About these data: all values are estimated by a machine-learned model of the named method and are neither calculated nor measured. Some random noise has been added.

The ML-predicted r²SCAN data give the work of separation (relaxed, with the impurity staying on whichever surface gives the lower energy) for Rh (001)/Al2O3 (0001) (corundum structure) with hydrogen impurities at 1.2e15 cm⁻² between film and substrate (remark: not checked against measurements) as 0.77 J/m2.
For F on O's site next to Mg on Zr's site in monoclinic ZrO2 (P21/c), ML-predicted HSE06 gives the E<sub>b</sub> (positive means attraction) for neutral defects as about 5.2 eV.
We consider As on Al's site next to Si on O's site in α-Al2O3 (R-3c), for which the ML-predicted HSE06 binding energy (positive if they attract) (between neutral defects) is 4.4 eV.
With exchange and correlation described by ML-predicted HSE06, the association energy (positive = bound) for neutral defects for the silver-niobium pair (Ag(i)–Nb(i)) in tungstenite (WS2) (P63/mmc) is 0.5 eV.
The entry for Te on O's site next to Ti on Al's site in theta-Al2O3 (C2/m) records the ML-predicted HSE06 pair binding energy (neutral defects, energy released on pairing) as 0.0 eV.
The ML-predicted HSE06 value of the association energy (positive = bound) for neutral pair from neutral constituents for C_i–Re_Si in Si is 2.49 eV.
ML-predicted r²SCAN | an interface between PdSi and Si (110) containing indium at a site normally held by Si (remark: an idealized interface) | minimum segregation energy (interface minus semiconductor interior, at the most favourable site) | about -1.3 eV
ML-predicted r²SCAN relaxed separation work for the Bi (0001)-on-B-ended W2B (001) (CuAl2 structure) interface carrying sulfur at a coverage of 2.43 ML (remark: not checked against measurements): 0.04 J/m2.
With ML-predicted HSE06, the stepwise interstitial binding energy for the Sc_i defect bound to the vacancy-centred Ge2V cluster in diamond cubic Si (remark: all defects neutral) is 3.3 eV.
Method: ML-predicted HSE06; property: E_b (isolated defects minus complex) for neutral defects; structure: a complex of Zn on the Y site and vanadium in an interstitial position in C-type Y₂O₃; value: 5.69 eV.
For the work of separation (relaxed separated slabs minus the joined interface, per unit area, with the impurity on its preferred side) for TiN (001) on ReB2 (11-20) (rhenium diboride structure) with 1.2e15 atoms/cm² of magnesium where the two meet (remark: this method has passed no lab check, and failed one on pairs that react), the ML-predicted r2SCAN+rVV10 value is about 1.8 J/m2.
The ML-predicted HSE06 number for the binding energy of the complex (isolated defects minus complex) for neutral pair from neutral constituents of Sn on the Ge site adjacent to W in an interstitial position (Sn_Ge–W_i) in zinc-blende Si0.5Ge0.5 (ordered alloy structure) is 0.0 eV.
